Estimates for ideal, clean interfaces

At the ML-r2SCAN+rVV10 level, a monoclinic Li3TaO4 (001)/stannite Cu2CdGeTe4 (001) stack shows a work of separation W_sep of 0.61 J/m2.